Machine-learning estimates, not calculations

When R$\bar{3}$m Sb(0001) deposited on C2/m Ni$_3$Sn$_4$(001) is calculated with ML-estimated r2SCAN+rVV10, the work of separation is 1 J/m².
We ran ML-estimated r2SCAN+rVV10 on P63/mmc Cd(10-10) on R-3m RbLuO2(10-14) (remark: this method failed a lab check: work of separation) and found that its work of separation is 0.6 J/m².
When P4/nmm LaSF(001) deposited on Fd$\bar{3}$m ZnCr$_2$O$_4$(100) is calculated with ML-estimated r2SCAN+rVV10, the work of separation is 2 J/m².
We ran ML-estimated r2SCAN+rVV10 on Pm$\bar{3}$n Nb$_3$Au(111) deposited on Fm$\bar{3}$m Rb$_2$TeCl$_6$(111) (remark: this method failed a lab check: work of separation) and found that its work of separation is 1.7 J/m².
When Pm-3m Ti3InN(100) on Pnma ThS2(100) is calculated with ML-estimated r2SCAN+rVV10 (remark: this method failed a lab check: work of separation), the work of separation is 1.8 J/m².
We ran ML-estimated r2SCAN+rVV10 on P63/mmc CuS(0001) on P-3m1 NiTe2(0001) and found that its work of separation is 1 J/m².
We ran ML-estimated r2SCAN+rVV10 on P6$_3$/mmc WB$_2$(0001) deposited on Pnma ZrPtGe(001) and found that its work of separation is 4.6 J/m².
We ran ML-estimated r2SCAN+rVV10 on Fm$\bar{3}$m NdS(100) deposited on Fm$\bar{3}$m Rb$_2$TeCl$_6$(110) (remark: this method failed a lab check: work of separation) and found that its work of separation is 1 J/m².
When I4$_1$/amd WB(001) deposited on P$\bar{3}$m1 SrMg$_2$As$_2$(0001) is calculated with ML-estimated r2SCAN+rVV10 (remark: this method failed a lab check: work of separation), the work of separation is 1.3 J/m².
We ran ML-estimated r2SCAN+rVV10 on Pnma SrCaSi(100) deposited on P$\bar{3}$m1 SrMg$_2$Sb$_2$(10$\bar{1}$1) and found that its work of separation is 1 J/m².
When R-3m PdCoO2(0001) on Cmcm YGe(010) is calculated with ML-estimated r2SCAN+rVV10, the work of separation is 4.8 J/m².
When Pnma CaZrO3(100) on P-3m1 SnSe2(0001) is calculated with ML-estimated r2SCAN+rVV10, the work of separation is 0.5 J/m².
When W(110) on OsO2(110) (rutile structure) is calculated with ML-estimated r2SCAN+rVV10 (remark: this method has passed no lab check, and failed one on pairs that react), the work of separation is 4 J/m².
We ran ML-estimated r2SCAN+rVV10 on Im$\bar{3}$m Li(100) deposited on Fm$\bar{3}$m Pb(111) and found that its work of separation is 1.3 J/m².
When Fm-3m Co2MnSi(110) on Pnnm InS(101) is calculated with ML-estimated r2SCAN+rVV10 (remark: this method failed a lab check: work of separation), the work of separation is 1.6 J/m².
When P6/mmm FeSn(10$\bar{1}$0) deposited on C2/m Ta$_2$Te$_3$(20$\bar{1}$) is calculated with ML-estimated r2SCAN+rVV10, the work of separation is 0.7 J/m².